Estimates, from a fitted model

For each compound: ML-estimated average atomic volume [Å³]; ML-estimated bulk modulus [GPa]; ML-estimated thermal conductivity [W/(m K)]; ML-estimated isotropic shear modulus [GPa]
K2Ga2O(PO4)2: 14.8 43 2.26 25.1
In3N2: 16.4 100 12.1 49.8
Cs2Zr3NiN3F7: 16.2 74 1.61 39.8
RbNbH2SeO3 (Cm, No. 8): 16.7 27 0.92 13.6
DyZnPd4: 16.5 140 35.5 53
Mg2CoN2Cl: 14.7 65 4.85 36.9
ErCo10P2: 12.0 180 8.3 78
Yb6MnS2: 27 43 1.71 25.6
Ba18.81Ca0.19In9N9: 31 32 1.06 16.1
BaH2CClO: 15.9 26 1.23 12.2
ScAsS4: 23 27 2.66 14.5
Ca2.1Sm1.9Bi3: 31 47 1.78 26.2
TiH3: 6.3 110 20.1 54
Ti4AsTlH10S2F6: 12.1 36 1.59 19.1
AlF2: 13.5 33 4.70 21.0
Na3AlO3: 13.1 64 3.05 31.4
Ag2Cu2Mo3O12: 13.4 55 1.29 21.5
Ba4Mn2FeO9: 15.0 100 1.58 46.7
K2B0.97N0.03H3C2O7 (Pnma): 12.2 22 1.34 11.1
PH4As4O6Br: 14.9 20 1.52 10.7
Ca(OH)Br: 17.6 31 2.99 15.5
Ca2La3CF3: 23 54 7.7 27.6
Ti6Cd3Si2O19: 11.7 150 2.14 61
KBe2GaTe4: 28 30 2.08 16.3
Ca2Ta2ZnO8: 12.6 130 1.58 49.8
KAsS2: 28 15 1.51 8.0
K2Mg2Be2Ge3O11: 12.9 72 2.72 41.9
Ti0.1Nb0.9N (Fm-3m, No. 225): 10.6 300 24.0 164
ZrH8O4N2: 8.2 34 1.83 18.7
Tb2Sb: 28 68 7.2 37.7
Na1.25Rh0.96Ti0.75O4: 11.3 110 2.53 46.9
Tb2CoSi2: 19.0 100 3.12 65